Machine-learning estimates, not calculations

YScO₃ (100) (Pnma)/LaFeO₃ (100) (Pnma) junction
functional: estimated r²SCAN+rVV10
work of separation: 3.1 J/m²

DyH₂ (111) (Fm-3m)/Ti₃AlC₂ (0001) (P6₃/mmc) junction
functional: estimated r²SCAN+rVV10
work of separation: 2.5 J/m²

NbRu (110) (P4/mmm)/Sb₂Te (0001) (P-3m1) junction
functional: estimated r²SCAN+rVV10
work of separation: 2.1 J/m²

K (100) (Im-3m)/ZrN (100) (Fm-3m) junction
functional: estimated r²SCAN+rVV10
work of separation: 0.4 J/m²

Pm-3m HfRu(110) on Fm-3m Th(100)
functional: estimated r²SCAN+rVV10
work of separation: 3.2 J/m²

MgAu (100) (Pm-3m)/CsCuO (100) (Cmcm) junction
functional: estimated r²SCAN+rVV10
remark: this method failed a lab check: work of separation
work of separation: 0.9 J/m²

Fe₃Al (110) (Fm-3m)/HfO₂ (100) (P4₂/nmc) junction
functional: estimated r²SCAN+rVV10
remark: this method failed a lab check: work of separation
work of separation: 1.6 J/m²

WC (10-10) (P-6m2)/AgScSe₂ (10-10) (P-3m1) junction
functional: estimated r²SCAN+rVV10
remark: this method failed a lab check: work of separation
work of separation: 1.4 J/m²

Fe₃Si (111) (Fm-3m)/Fe₃Al₂Si₃ (001) (P-1) junction
functional: estimated r²SCAN+rVV10
remark: this method failed a lab check: work of separation
work of separation: 4.3 J/m²

NbIr (100) (P4/mmm)/Al (100) (Fm-3m) junction
functional: estimated r²SCAN+rVV10
work of separation: 5.1 J/m²

Cu₃NbSe₄ (110) (P-43m)/BiInO₃ (100) (Pna2₁) junction
functional: estimated r²SCAN+rVV10
work of separation: 0.9 J/m²

P6/mmm ZrB2(10-11) on R-3m CdCN2(01-12)
functional: estimated r²SCAN+rVV10
remark: this method failed a lab check: work of separation
work of separation: 1.6 J/m²

Be (0001) (P6₃/mmc)/TiC (100) (Fm-3m) junction
functional: estimated r²SCAN+rVV10
work of separation: 2.6 J/m²

Ba₃TiS₅ (001) (I4/mcm)/AlAs (100) (F-43m) junction
functional: estimated r²SCAN+rVV10
work of separation: 1.6 J/m²

FePd (101) (P4/mmm)/MgTe (10-10) (P6₃mc) junction
functional: estimated r²SCAN+rVV10
remark: this method failed a lab check: work of separation
work of separation: 1.2 J/m²

Ba (110)/Y₂Si₂O₇ (110) (thortveitite type)
functional: estimated r²SCAN+rVV10
remark: this method failed a lab check: a work of adhesion's change between two substrates
work of separation: 0.8 J/m²

P4/nmm AgLaOS(001) on P42/nmc Zn3P2(001)
functional: estimated r²SCAN+rVV10
work of separation: 1.5 J/m²

P42/n Zr3Ge(100) on Fd-3m LaRu2(100)
functional: estimated r²SCAN+rVV10
work of separation: 3.8 J/m²

Pm-3m YAg(100) on I4/mmm Ca4As2O(001)
functional: estimated r²SCAN+rVV10
remark: this method failed a lab check: work of separation
work of separation: 1.1 J/m²

P63/mmc Os(0001) on I-42d CaGeN2(100)
functional: estimated r²SCAN+rVV10
remark: this method failed a lab check: work of separation
work of separation: 3.3 J/m²

CoSb₃ (110) (Im-3)/Si (110) (Fd-3m) junction
functional: estimated r²SCAN+rVV10
work of separation: 1.9 J/m²

NbN (100) (Fm-3m)/RuO₂ (110) (P4₂/mnm) junction
functional: estimated r²SCAN+rVV10
work of separation: 3.4 J/m²

Al3Sc(111) on MgF2(101) (rutile structure)
functional: estimated r²SCAN+rVV10
remark: this method failed a lab check: a work of adhesion's change between two substrates
work of separation: 0.8 J/m²

NbRh₃ (110) (Pm-3m)/PrAlO₃ (10-14) (R-3c) junction
functional: estimated r²SCAN+rVV10
remark: this method failed a lab check: work of separation
work of separation: 2.1 J/m²